All values below are estimates from a machine-learned model of what the named method would give, not calculations or measurements. Some random noise has been added.

Surrogate HSE06 puts the association energy (> 0 is attractive) for neutral defects for a defect pair of a missing Si atom and the Ag interstitial in sinoite (Si$_{2}$N$_{2}$O) at 6.31 eV.
The E_b for neutral defects (positive means attraction) obtained with surrogate HSE06 for Naᵢ-Cu_Zr in monoclinic ZrO₂ is 4.6 eV.
Estimated pair binding energy for 1L-MoSe2 with one Ta atom adsorbed on the sheet sitting right next to a single S atom replacing Se (remark: all defects neutral) (surrogate HSE06): 0.4 eV.
For a system consisting of a defect pair of the Na interstitial and an O substitutional on N in h-boron nitride, the surrogate HSE06 binding energy E_b (energy released on pairing) for neutral pair from neutral constituents is 1.3 eV.
The surrogate HSE06 binding energy Eb (energy released on pairing) for neutral defects for a vacancy of P next to Cr on In's site in zinc-blende InP (F-43m) is 0.2 eV.
The surrogate HSE06 result for the pair binding energy (neutral defects, > 0 is attractive) of the V$_\text{As}$-Ru$_\text{B}$ associate in cubic boron arsenide (F$\bar{4}$3m, cubic) is about 3.3 eV.
Surrogate HSE06 | interstitial C next to interstitial Mn in 2H-MoS2 (P63/mmc) | binding energy (positive if they attract) (between neutral defects) | 0.95 eV
Turning to Ga on Si's site next to interstitial Zr in α-quartz SiO2 (P3221), the surrogate HSE06 binding energy Eb (energy released on pairing) for neutral defects amounts to 7.02 eV.
The surrogate HSE06 prediction for the binding energy of the complex (neutral defects, positive = bound) of the Re_W–Mn_W complex in 2H-WSe2 (No. 194) is about 0.4 eV.
With the surrogate HSE06 functional, the E_bind (positive = bound) for neutral defects for a vacancy–Ta defect pair (V(P)–Taᵢ) in 3C-GaP works out to 2.8 eV.
Property: association energy (neutral defects, energy cost of separating the pair); system: the Si–H complex (Si_La–H_i) in rhombohedral lanthanum aluminum oxide (R-3c, No. 167); surrogate HSE06 value: 3.3 eV.
Surrogate HSE06 | the N(O)–N(i) complex in monoclinic HfO2 (P2_1/c, No. 14) | binding energy (positive if they attract) (between neutral defects) | about 2.3 eV
Question: For a vacancy of O next to Sb on Cu's site in Cu2O (Pn-3m), what is the binding energy of the complex (neutral defects, isolated defects minus complex) in surrogate HSE06? Answer: 1.70 eV.
This section concerns the Pd-Cl pair (Pd_i–Cl_S) in 2H-molybdenum disulfide (P63/mmc, hexagonal), whose Eb (positive if bound) for neutral pair from neutral constituents in surrogate HSE06 is 0.1 eV.
For the (F_O–Ag_i) defect complex in wurtzite BeO, surrogate HSE06 gives the binding energy of the complex (isolated defects minus complex) for neutral defects as 1.3 eV.
The value we adopt for the surrogate HSE06 pair binding energy for neutral defects (energy cost of separating the pair) of the hydrogen–tungsten complex (H$_\text{O}$–W$_\text{i}$) in cubic Y$_2$O$_3$ (Ia$\bar{3}$, no. 206) is 2.43 eV.
The surrogate HSE06 result for the E<sub>bind</sub> (energy released on pairing) for neutral defects of the tantalum-scandium pair (Ta<sub>Ga</sub>–Sc<sub>i</sub>) in GaSb-I is about 1.29 eV.
